Estimates for ideal, clean interfaces

1. hexagonal Sr(0001) covered by cubic VTc(110): ML-predicted r2SCAN+rVV10 work of separation 2.21 J/m²
2. Pnma IrGe(001) on Fdd2 PtF4(010): ML-predicted r2SCAN+rVV10 (remark: this method failed a lab check: work of separation) work of separation 2.09 J/m²